Machine-learning estimates, not calculations

| Compound | Space group | Case | Theory | Remark | Result |
|---|---|---|---|---|---|
| HfZrO4 | Pc | Li on Zr's site next to interstitial H, an ordered alloy | estimated HSE06 hybrid DFT | shallow levels aren't counted | transition level below conduction band (+2/+1) 5.11 eV |
| periclase (MgO) | - | sodium–hafnium complex (Na_Mg–Hf_Mg) | ML-estimated HSE06 hybrid DFT | shallow levels aren't counted | transition level below conduction band (0/-1) 0.4 eV |